Surrogate-model predictions

Q: What does surrogate HSE06 give for the first-neighbour pair formed by the Na-on-Si substitution and an extra Na atom between lattice sites in α-quartz SiO2 (remark: shallow levels aren't counted)?
A: The energy of the +1/0 transition above the valence band top is 1.05 eV.

Q: What does ML-r2SCAN give for the Au interstitial, q = +1 in InP (space group F-43m) (zinc-blende)?
A: The migration enthalpy is 0.67 eV.

Q: What does ML-predicted HSE06 give for the Re interstitial in charge state +1 in AlAs (zinc-blende)?
A: The migration barrier is 1.43 eV.

Q: What does ML-predicted HSE06 give for Ta on the Hf sublattice and Lu on the Hf sublattice on neighbouring sites in polar orthorhombic HfO2 (remark: shallow levels aren't counted)?
A: The -1/-2 thermodynamic level (from VBM) is 5.35 eV.